Within ML-DFT (r2SCAN), Bi2Zn6O9 (space group P-3) is found to have an ε$_{∞}$ (r2SCAN) of 4.49. Bi–Te–S glass (7 at.% Bi, 68 at.% Te and 25 at.% S) was studied in ML-r²SCAN+rVV10 (remark: a learned potential made the glass), where its Young's modulus (Y) equals 18.9 GPa. Within ML-DFT (r2SCAN), orthorhombic Na$_{3}$Ni$_{2}$Bi$_{3}$ (space group Cmcm) is found to have a formation energy per atom of -0.18 eV atom⁻¹. Within ML-DFT (r2SCAN), the (20$\bar{1}$) face of monoclinic MoOs$_{4}$Si$_{3}$ (space group C2/m) is found to have an E$_{surf}$ of 2.24 J m-2. Within ML-r²SCAN+rVV10, In$_{0.48}$W$_{0.3}$Ti$_{0.22}$O$_{x}$ glass (remark: a learned potential made the glass) is found to have a mass density (ρ) of 6.24 g/cc. tetragonal ordered Ba$_{0.75}$Ca$_{0.25}$O (space group I4$_{1}$/a) was studied in ML-GW (G₀W₀@r²SCAN), where its predicted E$_{gap}$ equals 4.32 eV. Within ML-r²SCAN with hybrid band edges, amorphous GaYO3 on GaN (remark: a learned potential made the glass; this method failed a lab check) is found to have a conduction band offset (CBO, GaYO$_{3}$ relative to GaN) of 0.98 eV. Within ML-DFT (r2SCAN), crystalline Ru$_{3}$Zr on top of a-SiO$_{2}$ (remark: a learned potential made the glass) is found to have a work of separation W$_{sep}$ without relaxation of 2.11 J m-2. monolayer HfS$_{2}$ supported on Td-WTe$_{2}$ was studied in ML-r²SCAN+rVV10, where its ideal work of separation (unrelaxed) equals 0.25 J m-2. Within ML-DFT (r2SCAN), the interface between Zr$_{5}$Si$_{3}$ and AlGaSb$_{2}$ (001) is found to have an areal energy density of the interface of 0.52 J m-2. the interface of Si$_{0.0625}$Ge$_{0.9375}$ with Si$_{0.71875}$Ge$_{0.28125}$ grown on GaAs(001) was studied in ML-HSE06 + SOC (remark: this method failed a lab check), where its conduction-band edge of Si$_{0.71875}$Ge$_{0.28125}$ above that of Si$_{0.0625}$Ge$_{0.9375}$ equals -0.50 eV. Pb2MgCl6 (space group P-3) was studied in ML-r²SCAN+rVV10, where its bulk modulus B$_{0}$ equals 27.0 GPa. monoclinic Hf$_{2}$O$_{3}$ (space group C2/c) was studied in ML-r²SCAN+U (remark: without LO-TO splitting), where its highest-frequency Γ mode without LO–TO splitting equals 637 cm^-1. Ni(111) on ZnAl2O4(001) (spinel structure) was studied in ML-r²SCAN+rVV10 with HSE06 band edges, where its E$_{c}$ − E$_{F}$ at the interface equals 2.71 eV. P6$_{3}$/mmc K$_{3}$As (10$\bar{1}$0) on Pmc2$_{1}$ AlInN$_{2}$ (100) [wurtzite (11-20)] was studied in ML-r²SCAN+rVV10 (remark: this method failed a lab check), where its work of separation equals 0.89 J m-2. Within ML-DFT (r2SCAN), rhombohedral YAg$_{3}$S$_{2}$Cl$_{2}$ (space group R$\bar{3}$m) is found to have a predicted E$_{gap}$ of 1.86 eV.